1. orthorhombic erbium pyrosilicate (Ama2, No. 40), neutral O-site vacancy, O-rich conditions: ML-r2SCAN formation energy 5.85 eV
2. OsSc2CrO8 (C2/m): ML-r2SCAN formation energy -2.52 eV/atom